Values estimated by a neural network.

RbAgPuTe<sub>3</sub> (#63) | ML-r2SCAN+rVV10 | ΔE to next CB (same spin): 0.00 eV
C<sub>8</sub>H<sub>16</sub>N<sub>2</sub>O<sub>12</sub>Se<sub>2</sub>V<sub>2</sub> (#2) | ML-r2SCAN+rVV10 | ΔE to next CB (same spin): 0.02 eV